Estimates, from a fitted model

ML-estimated static dielectric constant ε_s:
(ClH4)2Fe2O7 is 7.2
Ba2(H4TeSe6)(H6TeSe6)·2H2O is 9.3
Sr4LaB1.5As1.5O10 is 12.5
Ca0.18Sr0.82GeO3 is 11.1
LaHo2NbB2O10 is 16.3
tetragonal PbZr0.3Si0.7O3 (space group P4mm) is 49.4
Ba3CuNb2O9 is 35.0
Ba2TbNb0.1Ta0.9Ce0.018O6.04 is 36.1
HoTa7O19 is 39.6
CaAg2Nb2O7 is 40.0
Sr3Ta2ZnSe9 is 23.7
orthorhombic HoTiNbO6 (space group Pbcn) is 25.1
La2MgO4 is 30.0
Mg0.88Fe0.12O is 10.6
O6PbSSi is 22.1
NdGa4Sb3O15 is 13.6
LaFeWO6 is 26.6
Rb3Tm2Ga3S9 is 9.9
EuBiO3 is 26.6
TeMoO6 is 27.1
CaLaBO4 is 15.0
PbSe2O3 is 21.9
Sc0.1In0.9N is 12.8
Tb2Ti2Mo2S2O11 is 18.0
ZrCdO3 is 19.8
Al3WF15 is 5.6
NaCu0.29Sn1.71O4 is 11.2
PbSn0.43Ti0.57O3 is 749
Bi0.24Y0.76VO4 is 17.6
NaSi0.93Ge0.07 is 15.2
Lu3Re2Mo3Cl3O16 is 9.0
PbNiPd3O8 is 13.4